# Estimates from a network trained on simulations for real and hypothetical materials (not simulated directly)

We ran ML-r2SCAN on amorphous La75Al18P7 oxide (remark: a learned potential made the glass) and found that its DC dielectric constant is 22. When amorphous Nb0.9Ti0.1O2.45 on 4H-SiC is calculated with ML-r²SCAN with hybrid band edges (remark: a learned potential made the glass; this method failed a lab check), the conduction band discontinuity ΔE$_c$ (positive if higher in Nb$_{0.9}$Ti$_{0.1}$O$_{2.45}$) is -0.2 eV. We ran ML-r2SCAN on the lead bismuth aluminum sulfide Pb$_2$BiAlS$_5$ (Cmc2$_1$) and found that its bulk elastic modulus is 32 GPa. When MgN$_2$Si (P2$_1$/c) is calculated with ML-r2SCAN, the ε$_∞$ is 3.9. When ML SnO on a Sb(0001) electrode is calculated with ML-r²SCAN+rVV10, the work of adhesion W$_{adh}$ for rigid separation is 0.2 J m-2. We ran ML-r²SCAN+U+rVV10 on a (01-12)-oriented surface of cerium molybdenum oxide CeMo$_2$O$_8$ (P-3m1) and found that its ionization potential (IP) is 8.6 eV. When a (001)-oriented surface of yttrium aluminum silicide YAl$_2$Si$_2$ (P4/nmm) is calculated with ML-r2SCAN, the adsorption energy E$_{ads}$ of H at the r2SCAN level is -0.3 eV. We ran ML-r²SCAN+rVV10 with HSE06 band edges on trigonal La$_2$O$_3$(0001) covered by PbSe(110) and found that its valence band discontinuity ΔE$_v$ (positive if higher in PbSe) is 2.1 eV.